Output of a DFT surrogate for materials that may not exist (not calculations)

Calculations on the a-SmInO3/4H-SiC interface with ML-r2SCAN with hybrid band edges (remark: a learned potential made the glass; this method failed a lab check; 4f levels left out) yield a conduction band discontinuity (SmInO3 relative to 4H-SiC) of -1.43 eV.
Calculations on Bi on Pb's site in PbO in P4/nmm with ML-HSE06 (remark: further charges may be stable) yield an ε(0/+) − Ev of 1.90 eV.
Calculations on a (010)-oriented FeIrZn surface in Cmcm, No. 63 with ML-r²SCAN yield a surface energy γ of 1.74 J m-2.
Calculations on O substituting for F in α-PbO2-type MgF2 with ML-HSE06 (remark: further charges may be stable) yield an ε(-/0) − Ev of 5.07 eV.